ML-r2SCAN meta-GGA predicts that Ta3TiZn2W13Au2 [Fm-3m] has a predicted band gap Eg of 0.00 eV.
ML-r2SCAN meta-GGA predicts that CuAg4Ga4 [I4/mmm] has a predicted band gap Eg of 0.00 eV.
ML-r²SCAN+rVV10 predicts that CoN [C2/m] has a predicted band gap Eg of 0.00 eV.
ML-r2SCAN meta-GGA predicts that BaRaTeO5 [Pnma] has a predicted band gap Eg of 3.01 eV.